Approximate values: calculated results with some random noise added.

For the 2D heterostructure PtTeS/WTeS, the conduction band offset Ec(PtTeS) − Ec(WTeS) expected from approximate r2SCAN+rVV10 with HSE06 band edges is about -1.1 eV.
For interstitial tantalum (Taᵢ) diffusion in tetragonal tin(II) oxide (charge state +2, unpaired electrons: 1) (remark: r2SCAN's barrier changed by +0.33 eV from the smaller supercell to the larger, so it may not be converged in the cell's size; In r2SCAN a form with the displaced host atom further from the guest, or the host further rearranged, lies up to 0.5 eV below the lowest compact form), approximate HSE06 gives the energy barrier for migration within the (0 0 1) plane as 2.39 eV.
When the As-on-N substitutional defect at the interface of Al₀.₂₅Ga₀.₇₅N on (0001)-oriented GaN (2.85·10¹⁴ at./cm²) is treated with approximate HSE06, the dopant energy at the interface relative to that in bulk Al₀.₂₅Ga₀.₇₅N is about -0.3 eV.
Density functional theory with approximate HSE06 puts the complex binding energy (energy cost of separating the pair) for neutral pair from neutral constituents for C on N's site next to Ti on Si's site in β-Si3N4 (P63/m) at -0.83 eV.
Our approximate r2SCAN+rVV10 with HSE06 band edges estimate of the Schottky barrier height for holes for monolayer MoSi2N4 on Pb(111) (remark: this method failed a lab check: a barrier's change between two contacts, against spectra) is about 1.86 eV.
The predicted complex binding energy (energy cost of separating the pair) for neutral pair from neutral constituents for the aluminum-fluorine pair (Al_Ge–F_O) in hexagonal germanium oxide, using approximate HSE06, is 4.94 eV.
For a system consisting of O on N's site next to interstitial H in Si2N2O (Cmc21) (remark: the host may rearrange around O_N–H_i(-2)), the approximate HSE06 metastable double acceptor level (-1/-2) below Ec is about 1.8 eV.
This section concerns the silicon-tantalum pair (Si_Zr–Ta_Zr) in m-zirconium oxide, whose metastable donor level (+1/0) above Ev in approximate HSE06 is about 4.6 eV.
For a system consisting of Al on Zr's site next to interstitial H in HfZrO4 (Pc, an ordered alloy), the approximate HSE06 metastable acceptor level (0/-1) above Ev is about 5.00 eV.
The approximate r2SCAN data give the complex binding energy (energy cost of separating the pair) for C_B• + O_N• ⇌ (C_B-O_N)•• for the carbon-oxygen pair (C_B–O_N) in cubic BN (boron nitride) (F4̄3m) as -1.56 eV.
Next is Mn migration by the vacancy mechanism in Ta (Im-3m, bcc, on Ta's site, paired with a vacancy of Ta), where approximate r2SCAN puts the monovacancy formation energy at about 3.00 eV.
